# Estimates from a network trained on simulations for possibly hypothetical materials

ML-r2SCAN+rVV10 gives melt-quenched amorphous SbSe (atomic ratio Sb:Se = 10:90) (remark: a learned potential made the glass) a formation energy per atom of 0.04 eV/atom.